{"formula": "bismuth orthovanadate", "sg": "#160", "case": "H in an interstitial position", "xc": "an ML model of the study of a defect (r2SCAN, against HSE06's band edges)", "remark": "further charges may be stable", "formation energy of the defect with the Fermi level at mid-gap, under growth conditions that favour it [eV]": 0.12}
{"formula": "Nb3Li3TeO12", "sg": "#1", "xc": "ML-r2SCAN+U", "compression modulus [GPa]": 118}
{"formula": "Y4SrO6", "sg": "#63", "case": "vacancy-mediated O self-diffusion, path: the easiest", "xc": "ML-r2SCAN on a learned potential's paths", "Em [eV]": 1.79}
{"formula": "Pt(110) on a Ba2Bi2O5(100) substrate", "xc": "ML-r2SCAN+rVV10 with HSE06 band edges", "remark": "this method failed a lab check", "n-type SBH [eV]": 1.24}
{"formula": "ordered BaSe0.5Te0.5", "sg": "#115", "xc": "ML-DFT-r2SCAN", "formation enthalpy [eV per atom]": -2.17}
{"formula": "calcium dioxide", "sg": "#15", "case": "(10-1)-oriented surface", "xc": "ML-DFT-r2SCAN", "ionisation energy [eV]": 5.26}
{"formula": "Be4MgO5", "sg": "#160", "xc": "ML-DFT-r2SCAN", "hole effective mass [m₀]": 2.14}
{"formula": "Ge15Sb18Se67 glass (at.%)", "xc": "ML-r2SCAN+D3", "remark": "a learned potential made the glass", "per-atom formation energy [eV per atom]": -0.16}